Estimates only: a machine-learned model predicted what each named method would give, and no value below is a calculation or measurement. Some random noise has been added.

System: Bi(0001) in contact with BaO-ended BaTiO3(001) across an interface containing 9.9 F atoms per square nanometre (remark: this method failed a lab check: a work of adhesion's change between two substrates); functional: ML-r2SCAN+rVV10; interfacial work of separation: about 1.06 J/m2.
Checked the ML-r2SCAN+rVV10 relaxed separation work (lower of the values for leaving the impurity on the film or on the substrate) for Sr(111) deposited over 12.7 atoms of Cl per square nanometre on TaN-ended Ta2N(-12-11) (remark: this method has passed no lab check, and failed one on pairs that react) and got 0.5 J/m2.
Our ML-hybrid DFT (HSE06) estimate of the pair binding energy for neutral defects (positive = bound) for a nearest-neighbor Nb_{i}–W_{Ge} pair in Ge is 2.5 eV.
The ML-DFT (r2SCAN) result for the dopant segregation energy (best interface site relative to the semiconductor interior, negative if the interface is preferred) of an interface between Gd3Si5 and Ge(001) containing an interstitial Pt atom (remark: an idealized interface) is -4.4 eV.
Applied to Ni in an interstitial position complexed with Mg-site Bi in rock salt MgO, ML-hybrid DFT (HSE06) gives the binding energy Eb (neutral defects, positive means attraction) as 2.00 eV.
Q: What is the ML-DFT (r2SCAN) segregation energy (best interface site versus semiconductor bulk, negative values favour pile-up) for a substitutional N atom at the junction of BaGe and Si(001) (remark: an idealized interface)? A: -1.80 eV.
With ML-DFT (r2SCAN), the energy of segregation (dopant at the optimal interface site minus dopant in the semiconductor) for a substitutional N atom at the plane of contact between Hf0.7Al0.3O1.59N0.18 and SiGe(001) (remark: an idealized interface; a learned potential made the glass) is -1.7 eV.
Here the segregation energy (final minus initial energy as the dopant leaves the semiconductor interior for the best interface site) for an interstitial Al atom at the plane of contact between Sb (arsenic type) and Si(110) (remark: an idealized interface) is given by ML-DFT (r2SCAN) as about -2.0 eV.
For the W_i defect at the Ge(001) face beneath a layer of NiSb (remark: an idealized interface), ML-DFT (r2SCAN) gives the best-site segregation energy as -3.1 eV.
